melt-quenched amorphous BCN:H (43 at.% B, 26 at.% C, 21 at.% N and 10 at.% H, 2.321 g/cm3) by ML-r2SCAN+rVV10 (remark: a learned potential made the glass) -> Young's modulus 244 GPa
melt-quenched amorphous silver-germanium-antimony (36 at.% Ag, 17 at.% Ge and 47 at.% Sb) by ML-r2SCAN+rVV10 (remark: a learned potential made the glass) -> Young's modulus 43.3 GPa
melt-quenched amorphous Pb22Ba21.5Te4.3O52.2 by ML-r2SCAN+rVV10 (remark: a learned potential made the glass) -> Young's modulus 30.8 GPa
melt-quenched amorphous Hf22.3Zr8.5Bi3O66.2 by ML-r2SCAN+rVV10 (remark: a learned potential made the glass) -> Young's modulus 136 GPa
amorphous Ti43B29Sr17Ta11 oxide by ML-r2SCAN+rVV10 (remark: a learned potential made the glass) -> Young's modulus 79 GPa
amorphous Si57Ta19P18W6 oxide by ML-r2SCAN+rVV10 (remark: a learned potential made the glass) -> Young's modulus 62 GPa
amorphous iron-zirconium-boron (78 at.% Fe, 17 at.% Zr and 5 at.% B) by ML-r²SCAN (remark: a learned potential made the glass; the modulus is about 15% above a fully relaxed glass's) -> Young's modulus 123 GPa
melt-quenched amorphous Bi19.7Nb9.5Ge4.9Al1.1O64.8 by ML-r2SCAN+rVV10 (remark: a learned potential made the glass) -> Young's modulus 56 GPa
melt-quenched amorphous iron-silicon-boron (57 at.% Fe, 23 at.% Si and 20 at.% B) by ML-r²SCAN (remark: a learned potential made the glass; the modulus is about 15% above a fully relaxed glass's) -> Young's modulus 189 GPa
amorphous Si60Ba32Zr8 oxynitride with 22% N by ML-r2SCAN+rVV10 (remark: a learned potential made the glass) -> Young's modulus 71 GPa
melt-quenched amorphous C:H (82 at.% C and 18 at.% H, 2.661 g/cm3) by ML-r2SCAN+rVV10 (remark: a learned potential made the glass) -> Young's modulus 477 GPa
melt-quenched amorphous antimony-tellurium-sulfur (21 at.% Sb, 27 at.% Te and 52 at.% S) by ML-r2SCAN+rVV10 (remark: a learned potential made the glass) -> Young's modulus 19.2 GPa
melt-quenched amorphous Ge15.6Ti8.3Ga7.6Zr3.1O65.4 by ML-r2SCAN+rVV10 (remark: a learned potential made the glass) -> Young's modulus 80 GPa
melt-quenched amorphous Te29.6Al4.4O65.9 by ML-r2SCAN+rVV10 (remark: a learned potential made the glass) -> Young's modulus 47.3 GPa
amorphous Zr71Si23Hf6 oxide by ML-r2SCAN+rVV10 (remark: a learned potential made the glass) -> Young's modulus 120 GPa
melt-quenched amorphous Ba28.8La16.9O54.2 by ML-r2SCAN+rVV10 (remark: a learned potential made the glass) -> Young's modulus 44.6 GPa
amorphous Ta9Te45S46 by ML-r2SCAN+rVV10 (remark: a learned potential made the glass) -> Young's modulus 19.6 GPa
melt-quenched amorphous Hf14.6Ti11.8Y8.3O65.3 by ML-r2SCAN+rVV10 (remark: a learned potential made the glass) -> Young's modulus 132 GPa
amorphous Al54N28Hf18 oxide by ML-r2SCAN+rVV10 (remark: a learned potential made the glass) -> Young's modulus 133 GPa
melt-quenched amorphous Ge16.3Zr15.6Ba2O66 by ML-r2SCAN+rVV10 (remark: a learned potential made the glass) -> Young's modulus 89 GPa
amorphous iron-tantalum-nickel (62 at.% Fe, 20 at.% Ta and 18 at.% Ni) by ML-r²SCAN (remark: a learned potential made the glass; the modulus is about 15% above a fully relaxed glass's) -> Young's modulus 150 GPa
melt-quenched amorphous germanium-antimony-tellurium (12 at.% Ge, 42 at.% Sb and 46 at.% Te) by ML-r2SCAN+rVV10 (remark: a learned potential made the glass) -> Young's modulus 23.4 GPa
melt-quenched amorphous germanium-tellurium-sulfur (15 at.% Ge, 49 at.% Te and 36 at.% S) by ML-r2SCAN+rVV10 (remark: a learned potential made the glass) -> Young's modulus 17.7 GPa
melt-quenched amorphous silicon-antimony (36 at.% Si and 64 at.% Sb) by ML-r2SCAN+rVV10 (remark: a learned potential made the glass) -> Young's modulus 42.8 GPa
melt-quenched amorphous B17.9Mg13Ge9.8O59.3 by ML-r2SCAN+rVV10 (remark: a learned potential made the glass) -> Young's modulus 71 GPa
melt-quenched amorphous In22Ga9Al4.7Sn3.5O60.7 by ML-r2SCAN+rVV10 (remark: a learned potential made the glass) -> Young's modulus 114 GPa
amorphous In47Zn42W11 oxide by ML-r2SCAN+rVV10 (remark: a learned potential made the glass) -> Young's modulus 95 GPa
amorphous C38Se62 at 2.660 g/cm³ by ML-r2SCAN+rVV10 (remark: a learned potential made the glass) -> Young's modulus 54 GPa
amorphous Fe53Co21Zr19B7 by ML-r²SCAN (remark: a learned potential made the glass; the modulus is about 15% above a fully relaxed glass's) -> Young's modulus 126 GPa
melt-quenched amorphous iron-boron-nitrogen (62 at.% Fe, 20 at.% B and 18 at.% N) by ML-r²SCAN (remark: a learned potential made the glass; the modulus is about 15% above a fully relaxed glass's) -> Young's modulus 183 GPa
amorphous Nb76H18B6 at 2.491 g/cm³ by ML-r2SCAN+rVV10 (remark: a learned potential made the glass) -> Young's modulus 157 GPa
melt-quenched amorphous gallium-tellurium-selenium (33 at.% Ga, 19 at.% Te and 48 at.% Se) by ML-r2SCAN+rVV10 (remark: a learned potential made the glass) -> Young's modulus 28.4 GPa